NaSbO3/BaSnO3 on Ba0.5Pb0.5TiO3(001) / an ML model of a dielectric-dependent hybrid+SOC (remark: this method failed a lab check) / conduction band step from NaSbO₃ to BaSnO₃: 0.72 eV
β-AlGaO3/β-Al0.25In0.25Ga1.5O3 on β-Al1.5In0.25Ga0.25O3(−201) / an ML model of a dielectric-dependent hybrid+SOC (remark: this method failed a lab check) / conduction band step from β-AlGaO₃ to β-Al₀.₂₅In₀.₂₅Ga₁.₅O₃: -0.78 eV
Sr0.5Pb0.5Zr0.75Ti0.25O3/Sr0.5Pb0.5TiO3 on BaTiO3(001) / an ML model of a dielectric-dependent hybrid+SOC (remark: this method failed a lab check) / conduction band step from Sr₀.₅Pb₀.₅Zr₀.₇₅Ti₀.₂₅O₃ to Sr₀.₅Pb₀.₅TiO₃: -0.82 eV
junction between K₀.₅Na₀.₅SbO₃ and LaAl₀.₂₅Sc₀.₇₅O₃ (substrate: NaNbO₃(001)) / an ML model of a dielectric-dependent hybrid+SOC (remark: this method failed a lab check) / conduction band step from K₀.₅Na₀.₅SbO₃ to LaAl₀.₂₅Sc₀.₇₅O₃: 3.95 eV
KTaO3/KTa0.75Sb0.25O3 on KTaO3(001) / an ML model of a dielectric-dependent hybrid+SOC (remark: this method failed a lab check) / conduction band step from KTaO₃ to KTa₀.₇₅Sb₀.₂₅O₃: 0.17 eV
junction between β-Al₁.₂₅In₀.₅Ga₀.₂₅O₃ and β-Al₀.₅In₀.₂₅Ga₁.₂₅O₃ (substrate: β-In₀.₂₅Ga₁.₇₅O₃(010)) / an ML model of a dielectric-dependent hybrid+SOC (remark: this method failed a lab check) / conduction band step from β-Al₁.₂₅In₀.₅Ga₀.₂₅O₃ to β-Al₀.₅In₀.₂₅Ga₁.₂₅O₃: -0.21 eV
junction between PbSnO₃ and PbZr₀.₅Ti₀.₅O₃ (substrate: SrZrO₃(001)) / an ML model of a dielectric-dependent hybrid+SOC (remark: this method failed a lab check) / conduction band step from PbSnO₃ to PbZr₀.₅Ti₀.₅O₃: 0.49 eV
junction between LaGa₀.₂₅Sc₀.₇₅O₃ and BiScO₃ (substrate: LaInO₃(001)) / an ML model of a dielectric-dependent hybrid+SOC (remark: this method failed a lab check) / conduction band step from LaGa₀.₂₅Sc₀.₇₅O₃ to BiScO₃: -2.05 eV
junction between Y₀.₅Bi₀.₅GaO₃ and CaZrO₃ (substrate: Sr₀.₅Pb₀.₅Hf₀.₂₅Sn₀.₇₅O₃(001)) / an ML model of a dielectric-dependent hybrid+SOC (remark: this method failed a lab check) / conduction band step from Y₀.₅Bi₀.₅GaO₃ to CaZrO₃: 0.85 eV
junction between La₀.₅Bi₀.₅Al₀.₂₅Sc₀.₇₅O₃ and Ba₀.₅Ca₀.₅Hf₀.₇₅Ge₀.₂₅O₃ (substrate: LSAT(001)) / an ML model of a dielectric-dependent hybrid+SOC (remark: this method failed a lab check) / conduction band step from La₀.₅Bi₀.₅Al₀.₂₅Sc₀.₇₅O₃ to Ba₀.₅Ca₀.₅Hf₀.₇₅Ge₀.₂₅O₃: 1.18 eV
junction between NaSbO₃ and K₀.₅Na₀.₅Nb₀.₅Sb₀.₅O₃ (substrate: K₀.₅Ag₀.₅NbO₃(001)) / an ML model of a dielectric-dependent hybrid+SOC (remark: this method failed a lab check) / conduction band step from NaSbO₃ to K₀.₅Na₀.₅Nb₀.₅Sb₀.₅O₃: 1.88 eV
LaInO3/Ca0.5Pb0.5SnO3 on PbTiO3(001) / an ML model of a dielectric-dependent hybrid+SOC (remark: this method failed a lab check) / conduction band step from LaInO₃ to Ca₀.₅Pb₀.₅SnO₃: -1.03 eV
Sr0.5Pb0.5Zr0.25Ti0.75O3/Na0.5Ag0.5TaO3 on PbTiO3(001) / an ML model of a dielectric-dependent hybrid+SOC (remark: this method failed a lab check) / conduction band step from Sr₀.₅Pb₀.₅Zr₀.₂₅Ti₀.₇₅O₃ to Na₀.₅Ag₀.₅TaO₃: 0.29 eV
junction between SrSnO₃ and PbHf₀.₅Ti₀.₅O₃ (substrate: BaSn₀.₅Ti₀.₅O₃(001)) / an ML model of a dielectric-dependent hybrid+SOC (remark: this method failed a lab check) / conduction band step from SrSnO₃ to PbHf₀.₅Ti₀.₅O₃: 0.48 eV
junction between LaAl₀.₇₅Y₀.₂₅O₃ and SrHf₀.₅Ti₀.₅O₃ (substrate: BaSn₀.₅Ge₀.₅O₃(001)) / an ML model of a dielectric-dependent hybrid+SOC (remark: this method failed a lab check) / conduction band step from LaAl₀.₇₅Y₀.₂₅O₃ to SrHf₀.₅Ti₀.₅O₃: -1.59 eV
junction between β-Al₀.₂₅Ga₁.₇₅O₃ and β-Al₁.₂₅In₀.₂₅Ga₀.₅O₃ (substrate: β-Al₀.₅In₀.₅GaO₃(001)) / an ML model of a dielectric-dependent hybrid+SOC (remark: this method failed a lab check) / conduction band step from β-Al₀.₂₅Ga₁.₇₅O₃ to β-Al₁.₂₅In₀.₂₅Ga₀.₅O₃: 0.48 eV